{"formula": "In(101)/ML h-BN junction", "xc": "ML-r²SCAN+rVV10 with HSE06 band edges", "remark": "this method failed a lab check", "Ec − EF at the interface [eV]": 2.52}
{"formula": "amorphous Si89Mg11 oxynitride with 33% N", "xc": "ML-r²SCAN+rVV10", "remark": "a learned potential made the glass", "Young's modulus [GPa]": 125}
{"formula": "Cu3Dy2CsS5", "sg": "Cm, monoclinic", "xc": "ML-DFT (r2SCAN)", "formation energy per atom [eV atom⁻¹]": -1.45}
{"formula": "β-Al1.25In0.25Ga0.5O3/β-Al0.5In0.25Ga1.25O3 heterojunction, pseudomorphic on β-Ga2O3(−201)", "xc": "an ML model of a dielectric-dependent hybrid+SOC", "remark": "this method failed a lab check", "valence band discontinuity ΔEv (positive if higher in the first layer) [eV]": -0.28}
{"formula": "crystalline Zr3ScC4 gate electrode on ZrO2", "xc": "ML-DFT (r2SCAN)", "remark": "a learned potential made the glass", "W_sep (unrelaxed) [J/m²]": 4.04}
{"formula": "solid solution of indium in platinum at a temperature of 650 K", "xc": "ML-DFT (r2SCAN)", "free energy of grain boundary segregation [eV]": -0.17}
{"formula": "BaBiO3(10-1)/Si3Ge(112) [diamond structure (110)]", "xc": "ML-r²SCAN+rVV10", "remark": "this method failed a lab check", "ideal work of separation [J/m²]": 2.92}
{"formula": "Cu4AgAs7Se3", "sg": "P-3m1", "xc": "ML-DFT (r2SCAN)", "elastic shear modulus [GPa]": 23.2}
{"formula": "P0.51B0.49 glass", "xc": "ML-DFT (r2SCAN)", "remark": "a learned potential made the glass", "gravimetric density [g/cm3]": 4.08}
{"formula": "IrW gate electrode on SiO2", "xc": "ML-DFT (r2SCAN)", "remark": "a learned potential made the glass; this method failed a lab check", "WF_eff [eV]": 4.45}
{"formula": "Eu2Na2RbF7", "sg": "I4/mmm, tetragonal", "xc": "ML-hybrid DFT (HSE06)", "optical permittivity ε_opt": 2.18}
{"formula": "Ir3W2V", "sg": "Pmmm, orthorhombic", "xc": "ML-DFT (r2SCAN)", "plasma frequency [eV]": 6.46}
{"formula": "Nb3Pt gate electrode on HfO2, with 7 interfacial O atoms per nm²", "xc": "ML-DFT (r2SCAN)", "remark": "a learned potential made the glass; this method failed a lab check", "WF_eff [eV]": 4.24}
{"formula": "ThTe(110)/InPO4(001)", "xc": "ML-r²SCAN+rVV10 with HSE06 band edges", "remark": "this method failed a lab check", "Ec − EF at the interface [eV]": 1.19}
{"formula": "Li4Bi7SbP8", "sg": "P6mm", "xc": "ML-DFT (r2SCAN)", "room-temperature resistivity [μΩ·cm]": 99}
{"formula": "Sn in Pd at 500 K", "xc": "ML-DFT (r2SCAN)", "free energy of grain boundary segregation [eV]": -0.26}